However they are worded, all statements below give machine-learned estimates of the named method's results, not calculations or measurements. Some random noise has been added.

Result for the Cu(111)/YB6(111) (calcium hexaboride structure) boundary decorated with B impurities at 8.1e14 cm⁻² (remark: not checked against measurements), surrogate r2SCAN level, relaxed adhesion energy (work per area to split the interface, minimized over which surface keeps the impurity): about 1.8 J/m².
Estimated film-substrate work of separation (including relaxation, with the impurity remaining on the surface where it is more stable) for Ti-ended Mn5Si3-type Ti5Si3(0001) coated with Ag(111), with 4.2 atoms/nm² of Cl at the boundary (remark: not checked against measurements) (surrogate r2SCAN): 0.26 J/m2.
Next is the Tl (hcp)/Ge(111) heterointerface hosting one Al atom in place of a host Ge atom (remark: an idealized interface), where surrogate r2SCAN puts the interface segregation energy (lowest-energy interface site minus semiconductor bulk site) at -0.18 eV.
With exchange and correlation described by surrogate HSE06, the pair binding energy (neutral charge states, negative if unbound) for the nearest-neighbour configuration of a substitutional Cr atom and interstitial Mn in germanium is 2.9 eV.
At the surrogate HSE06 level, the binding energy (cost of moving the two defects far apart, all species neutral) for one Pd atom in an interstitial position immediately neighbouring Ru at an interstitial site in GeO2 (P3121) is 2.1 eV.
System: Cu (fcc) on Si(110) with the Sn-on-Si substitution at the interface (remark: an idealized interface); functional: surrogate r2SCAN; dopant segregation energy: 0.0 eV.
What does surrogate r2SCAN give for the segregation energy (dopant energy at the best interface site minus that inside the semiconductor) of the Be-on-Ge substitution at an interface site in the amorphous HfO2/Ge(001) stack (remark: an idealized interface; a learned potential made the glass)? about -1.83 eV.
Result for the V3Ge (relaxed from COD 1538974)/Si(110) interface with an interstitial C atom (remark: an idealized interface), surrogate r2SCAN level, segregation energy per atom (most stable interface position minus a position inside the semiconductor): about -1.55 eV.
Estimated work of adhesion (energy per area to part the interface into relaxed surfaces, leaving the impurity where the energy is lower) for the Sr(001)/ZrC(001) (rock salt structure) interface with 1.3e15 S atoms per square centimetre (remark: this method has passed no lab check, and failed one on pairs that react) (surrogate r2SCAN+rVV10): 0.39 J/m².
